Estimated by a model fitted to DFT

ML-predicted r2SCAN+rVV10 predicts that orthorhombic ZrPtGe(001)/rhombohedral RbLaS₂(10-14) (remark: this method failed a lab check: work of separation) has an interfacial work of separation of 0.96 J/m2.
ML-predicted r2SCAN+rVV10 gives P-4m2 AlInAs2(001) [zincblende (100)] on I4/mmm SnF4(001) an interfacial work of separation of 0.59 J/m2.